Surrogate-model predictions

1. SrNbO<sub>3</sub>(100)/cubic SrZrO<sub>3</sub>(110) stack: ML-r²SCAN+rVV10 (remark: this method failed a lab check: work of separation) work of interfacial separation 2.93 J/m2
2. P63/mmc Ta2GaC(0001) on P-3m1 Ag2BaS2(0001): ML-r²SCAN+rVV10 (remark: this method failed a lab check: work of separation) work of interfacial separation 2.11 J/m2
3. Ni<sub>3</sub>Si(100)/trigonal GeO<sub>2</sub>(10-11) stack: ML-r²SCAN+rVV10 (remark: this method failed a lab check: work of separation) work of interfacial separation 2.6 J/m2
4. P-3m1 Co2AlSi2(11-20) on Pm-3n V3Ge(110): ML-r²SCAN+rVV10 work of interfacial separation 4.47 J/m2
5. RuAl(110) coating on Ta<sub>2</sub>O<sub>5</sub>(100): ML-r²SCAN+rVV10 (remark: this method failed a lab check: a work of adhesion's change between two substrates) work of separation (WoS) 1.5 J/m2
6. Pnma NiSi(001) on R-3m NaTlO2(10-14): ML-r²SCAN+rVV10 (remark: this method failed a lab check: work of separation) work of interfacial separation 2.51 J/m2
7. Pmmn Cu3Sn(001) on P42/mnm MgH2(101): ML-r²SCAN+rVV10 (remark: this method failed a lab check: work of separation) work of interfacial separation 0.94 J/m2
8. CuTe(001)/NbB<sub>2</sub>(0001) stack: ML-r²SCAN+rVV10 work of interfacial separation 2.07 J/m2